Surrogate-model predictions

Formula & Method & Remark & Work of separation [J/m^2] \\
\hline
KErS$_2$(0001) [R$\bar{3}$m] on LaNbO$_4$(22$\bar{1}$) [C2/c] & ML-r²SCAN+rVV10 & - & 0.32 \\
PtIn$_2$(111) [Fm$\bar{3}$m] on PdHg(101) [P4/mmm] & ML-r²SCAN+rVV10 & - & 1.68 \\
Pt$_3$Ge(112) [I4/mcm] on Co$_2$FeAl(110) [Fm$\bar{3}$m] & ML-r²SCAN+rVV10 & - & 3.74 \\
P6/mmm LaGa2(10-12) on P63/mmc NbSe2(0001) & ML-r²SCAN+rVV10 & - & 1.6 \\
Fm-3m PrH2(110) on I4/mmm Tb2O2Te(103) & ML-r²SCAN+rVV10 & this method failed a lab check: work of separation & 1.35 \\
Pd(100) [Fm$\bar{3}$m] on ZrRh$_3$(111) [Pm$\bar{3}$m] & ML-r²SCAN+rVV10 & - & 4.16 \\
TiN(100) [Fm$\bar{3}$m] on Fe(100) [Im$\bar{3}$m] & ML-r²SCAN+rVV10 & - & 5.03 \\
I4/mcm TiSb2(110) on Pm-3m LaPb3(110) & ML-r²SCAN+rVV10 & - & 1.58 \\
PdSb$_2$(100) [Pa$\bar{3}$] on WB(001) [I4$_1$/amd] & ML-r²SCAN+rVV10 & - & 1.76 \\
Ta(110)–berlinite-type GaPO$_4$(01$\bar{1}$2) interface & ML-r²SCAN+rVV10 & this method failed a lab check: a work of adhesion's change between two substrates & 2.31 \\
TiAlN$_2$(001) [P4/mmm] [rock salt (100)] on AuZn(100) [Pm$\bar{3}$m] & ML-r²SCAN+rVV10 & - & 1.95 \\
Pm-3m NdCd(110) on I41/a BaWO4(112) & ML-r²SCAN+rVV10 & this method failed a lab check: work of separation & 0.91 \\
Dy(0001) [P6$_3$/mmc] on Na$_3$OCl(110) [Pm$\bar{3}$m] & ML-r²SCAN+rVV10 & this method failed a lab check: work of separation & 1.22 \\
P63/mmc Mg(10-11) on I4/m Ti5Te4(100) & ML-r²SCAN+rVV10 & - & 0.58 \\
HfSe$_2$(0001) [P$\bar{3}$m1] on Sr$_2$ZnN$_2$(001) [I4/mmm] & ML-r²SCAN+rVV10 & - & 0.61 \\
Ac(100) [Fm$\bar{3}$m] on RbF(100) [Fm$\bar{3}$m] & ML-r²SCAN+rVV10 & this method failed a lab check: work of separation & 0.54 \\
HoTl(110) [Pm$\bar{3}$m] on TiAl$_3$(001) [I4/mmm] & ML-r²SCAN+rVV10 & - & 2.46 \\
Au(001)–TiSi-terminated Mn5Si3-type Ti$_5$Si$_3$(0001) interface & ML-r²SCAN+rVV10 & this method has passed no lab check, and failed one on pairs that react & 2.77 \\
Hf$_3$Si$_2$(100) [P4/mbm] on MoO$_2$(100) [P4$_2$/mnm] & ML-r²SCAN+rVV10 & - & 2.99 \\
LaZn(110) [Pm$\bar{3}$m] on Mo(111) [Im$\bar{3}$m] & ML-r²SCAN+rVV10 & - & 3.15 \\
Pb(111) [Fm$\bar{3}$m] on Ti$_2$O(01$\bar{1}$1) [P$\bar{3}$m1] & ML-r²SCAN+rVV10 & - & 1.73 \\
C2/m TiO(001) on Im-3m V(110) & ML-r²SCAN+rVV10 & - & 3.63 \\
Fm-3m DyH2(110) on P63/mmc Tm(10-10) & ML-r²SCAN+rVV10 & - & 1.79 \\
LaGaO$_3$(001) [Pnma] on AlAs(110) [F$\bar{4}$3m] & ML-r²SCAN+rVV10 & - & 1.99 \\
SrCaGe(100) [Pnma] on MgBr$_2$(0001) [P$\bar{3}$m1] & ML-r²SCAN+rVV10 & - & 0.34 \\
Mo(110)–orthorhombic perovskite-type CaZrO$_3$(001) interface & ML-r²SCAN+rVV10 & this method failed a lab check: a work of adhesion's change between two substrates & 2 \\
P-3m1 Ta2C(0001) on F-43m GaP(110) & ML-r²SCAN+rVV10 & this method failed a lab check: work of separation & 3.28 \\
TaSb$_2$(10$\bar{1}$) [C2/m] on PrPt$_2$(111) [Fd$\bar{3}$m] & ML-r²SCAN+rVV10 & - & 2.28 \\
Be(0001) [P6$_3$/mmc] on K$_3$Sb(0001) [P6$_3$/mmc] & ML-r²SCAN+rVV10 & this method failed a lab check: work of separation & 0.75 \\
Pnma Fe3C(010) on P63/mcm Nb5N6(0001) & ML-r²SCAN+rVV10 & - & 2.81 \\
TlAgTe(001) [Pnma] on SrMg$_2$Bi$_2$(10$\bar{1}$1) [P$\bar{3}$m1] & ML-r²SCAN+rVV10 & - & 0.67 \\
I222 Ag2BaSnSe4(001) on Pca21 ZrO2(110) & ML-r²SCAN+rVV10 & - & 0.75 \\